# Learned estimates of DFT results (not calculations)

At the ML-DFT-r2SCAN level, Sr₂HgTe₃ in No. 164 shows a density of 5.88 g/cm³.
According to ML-DFT-r2SCAN, Pt₂Pd₃Ga₁₉Sr₃Ba in No. 119 has a density of 7.30 g/cm³.